Estimated by a model fitted to DFT

| Crystal | Symmetry | Case | Theory | Migration barrier [eV] |
|---|---|---|---|---|
| GaN | P63mc | Nb migration by the interstitial mechanism, wurtzite, charge +5 | estimated r2SCAN meta-GGA | 1.9 |
| β-Ga2O3 | - | Nb_i migration, q = +5 | ML-HSE06 hybrid DFT | 1.6 |
| zircon-type ZrSiO4 | - | migration of the S_O–V_O pair, q = +2 | estimated r2SCAN meta-GGA | 2.44 |
| cuprite Cu2O | - | Ta_i migration, q = +5 | ML-r2SCAN meta-GGA | 1.18 |